- Cd0.375Mg0.625S0.25Se0.75/Al0.4375Ga0.5625As0.4375Sb0.5625 heterojunction (substrate: InP(001)): ML-HSE06 + spin-orbit coupling (remark: this method failed a lab check) conduction band offset Ec(Al0.4375Ga0.5625As0.4375Sb0.5625) − Ec(Cd0.375Mg0.625S0.25Se0.75) 0.47 eV
- ordered CdSe0.75Te0.25 (space group P-4m2, tetragonal): ML-r2SCAN+rVV10 r2SCAN-BTE orientationally averaged lattice thermal conductivity at 300 K in the isotopically pure limit 3.4 W/mK